amorphous Ge0.88B0.12O1.16N0.52 by ML-r²SCAN+rVV10 (remark: a learned potential made the glass) → formation energy -1.30 eV atom⁻¹
amorphous B59N26Fe6H9 at 2.452 g/cm³ by ML-r²SCAN+rVV10 (remark: a learned potential made the glass) → formation energy -0.36 eV atom⁻¹
amorphous W61Ta31Ni8 by ML-r2SCAN (remark: a learned potential made the glass) → formation energy 0.27 eV atom⁻¹
amorphous (ZnO)0.591(SnO2)0.269(ZrO2)0.104(In2O3)0.036 by ML-r²SCAN+rVV10 (remark: a learned potential made the glass) → formation energy -1.89 eV atom⁻¹
amorphous Zn57As43 oxide by ML-r²SCAN+rVV10 (remark: a learned potential made the glass) → formation energy -1.65 eV atom⁻¹
W58Cu42 glass (at.%) by ML-r2SCAN (remark: a learned potential made the glass) → formation energy 0.42 eV atom⁻¹
amorphous C63Si33N4 (mass density 2.042 g cm⁻³) by ML-r²SCAN+rVV10 (remark: a learned potential made the glass) → formation energy 0.48 eV atom⁻¹
amorphous Al2O3–WO3 (69.5 mol% Al2O3, 30.5 mol% WO3) by ML-r²SCAN+rVV10 (remark: a learned potential made the glass) → formation energy -2.96 eV atom⁻¹
amorphous Hf0.5Mg0.5O0.95N0.37 by ML-r²SCAN+rVV10 (remark: a learned potential made the glass) → formation energy -2.80 eV atom⁻¹
Na83Zr17 glass (at.%, mass density 2.507 g cm⁻³) by ML-r²SCAN+rVV10 (remark: a learned potential made the glass) → formation energy 0.23 eV atom⁻¹
amorphous Al59Sc41 oxynitride with 49% N by ML-r²SCAN+rVV10 (remark: a learned potential made the glass) → formation energy -2.47 eV atom⁻¹
amorphous Zr0.85Al0.15O1.17N0.5 by ML-r²SCAN+rVV10 (remark: a learned potential made the glass) → formation energy -2.96 eV atom⁻¹
amorphous Ni70Nb17Ca13 oxynitride with 77% N by ML-r²SCAN+rVV10 (remark: a learned potential made the glass) → formation energy -0.62 eV atom⁻¹
Zr66Al18Ni16 glass (at.%) by ML-r2SCAN (remark: a learned potential made the glass) → formation energy -0.21 eV atom⁻¹
amorphous (Al2O3)0.408(SiO2)0.394(SrO)0.197 by ML-r²SCAN+rVV10 (remark: a learned potential made the glass) → formation energy -3.18 eV atom⁻¹
amorphous Ta70Al18B12 oxide by ML-r²SCAN+rVV10 (remark: a learned potential made the glass) → formation energy -2.99 eV atom⁻¹
amorphous (In2O3)0.351(HfO2)0.324(ZnO)0.324 by ML-r²SCAN+rVV10 (remark: a learned potential made the glass) → formation energy -2.27 eV atom⁻¹
Fe50Ti24Co4Si22 glass (at.%) by ML-r2SCAN (remark: a learned potential made the glass) → formation energy -0.21 eV atom⁻¹
amorphous P2O5–Nb2O5–Ta2O5 (54 mol% P2O5, 40 mol% Nb2O5, 6 mol% Ta2O5) by ML-r²SCAN+rVV10 (remark: a learned potential made the glass) → formation energy -2.55 eV atom⁻¹
amorphous SiO2–Ga2O3 (96.9 mol% SiO2, 3.1 mol% Ga2O3) by ML-r²SCAN+rVV10 (remark: a learned potential made the glass) → formation energy -2.92 eV atom⁻¹
Fe54Ta18Co14Nb14 glass (at.%) by ML-r2SCAN (remark: a learned potential made the glass) → formation energy 0.12 eV atom⁻¹
amorphous Si76Hf24 oxynitride with 38% N by ML-r²SCAN+rVV10 (remark: a learned potential made the glass) → formation energy -2.32 eV atom⁻¹
amorphous (WO3)0.684(Nb2O5)0.316 by ML-r²SCAN+rVV10 (remark: a learned potential made the glass) → formation energy -2.45 eV atom⁻¹
amorphous (WO3)0.734(Ga2O3)0.139(La2O3)0.127 by ML-r²SCAN+rVV10 (remark: a learned potential made the glass) → formation energy -2.47 eV atom⁻¹
amorphous Ge34Si61As5 (at.%) by ML-r²SCAN+rVV10 (remark: a learned potential made the glass) → formation energy 0.17 eV atom⁻¹
amorphous (GeO2)0.66(MgO)0.18(ZnO)0.16 by ML-r²SCAN+rVV10 (remark: a learned potential made the glass) → formation energy -1.90 eV atom⁻¹
amorphous Ge23Sb13Te24Se40 (at.%) by ML-r²SCAN+rVV10 (remark: a learned potential made the glass) → formation energy -0.09 eV atom⁻¹
amorphous Hf0.8Mg0.13In0.07O0.9N0.62 by ML-r²SCAN+rVV10 (remark: a learned potential made the glass) → formation energy -2.70 eV atom⁻¹
amorphous (B2O3)0.446(SiO2)0.347(Al2O3)0.165(P2O5)0.041 by ML-r²SCAN+rVV10 (remark: a learned potential made the glass) → formation energy -2.73 eV atom⁻¹
amorphous (HfO2)0.674(SiO2)0.221(Al2O3)0.105 by ML-r²SCAN+rVV10 (remark: a learned potential made the glass) → formation energy -3.47 eV atom⁻¹
amorphous Al50Y36Sr14 oxynitride with 39% N by ML-r²SCAN+rVV10 (remark: a learned potential made the glass) → formation energy -2.64 eV atom⁻¹
amorphous Mg74C26 at 2.153 g/cm³ by ML-r²SCAN+rVV10 (remark: a learned potential made the glass) → formation energy 0.23 eV atom⁻¹